{"formula": "P6₃/mmc Zr (101̄1)/I4/mcm KN₃ (100) stack", "xc": "ML-r2SCAN+rVV10 with HSE06 band edges", "remark": "this method failed a lab check", "ΦBn [eV]": 1.69}
{"formula": "SmGaO₃", "sg": "Pnma, No. 62", "case": "temperature: 300 K", "xc": "ML-r²SCAN", "isotopically pure lattice thermal conductivity [W m-1 K-1]": 6.6}
{"formula": "Ca₃Ga₂As₂S₂", "sg": "R3̄m, No. 166", "xc": "ML-r²SCAN", "G-modulus [GPa]": 45.5}
{"formula": "Mg5Rh6In", "sg": "Immm", "xc": "ML-r²SCAN", "ħω_p [eV]": 6.00}
{"formula": "SiP₂", "sg": "Pbam, No. 55", "case": "Ge_P", "xc": "ML-r2SCAN+rVV10 with HSE06 band edges", "remark": "further charges may be stable", "(0/-) thermodynamic transition level above the valence band edge [eV]": 0.89}
{"formula": "amorphous Hf43Ta31Ti26 oxide", "xc": "ML-r2SCAN+rVV10", "remark": "a learned potential made the glass", "density ρ [g/cm³]": 7.61}
{"formula": "BaGe₂S₅", "sg": "Fd3̄m, No. 227", "xc": "ML-r²SCAN", "electronic contribution to the dielectric constant from r2SCAN": 4.79}
{"formula": "interface of InAs with Hg₀.₅₆₂₅Cd₀.₄₃₇₅S₀.₈₇₅Te₀.₁₂₅ on a (001) Zn₀.₃₇₅Cd₀.₆₂₅Se substrate", "xc": "ML-HSE06 with spin–orbit coupling", "remark": "this method failed a lab check", "valence band step from the second layer to the first layer [eV]": 0.66}